Machine-learning estimates for possibly hypothetical materials

Compound & Space group & Case & Method & Remark & Result \\
\hline
Mg2SiO4 & Pnma & Ti on Mg's site, in the growth that favours it most & ML-r2SCAN with HSE06 band edges & further charges may be stable & formation energy with the Fermi level at midgap 0.0 eV \\
Ge1 In1 Se1 & #166 & Sn-on-Se substitution (SnSe), at the chemical potential limit most favorable to the defect & ML-r2SCAN+rVV10 with HSE06 band edges & further charges may be stable & formation energy with the Fermi level at midgap 1.6 eV \\
MgBeTe2 & I-42d & Li on Be's site & an ML model of the study of a defect (r2SCAN, against HSE06's band edges, with one trapped carrier's self-interaction removed) & further charges may be stable & energy of formation of the defect with the Fermi energy at the gap centre, in the growth limit that favours it 0.0 eV \\
Cd1 S2 Zn1 & #26 & Pr-on-Cd substitution (PrCd), at the chemical potential limit most favorable to the defect & ML-r2SCAN with HSE06 band edges & further charges may be stable & formation energy with the Fermi level at midgap 0.8 eV \\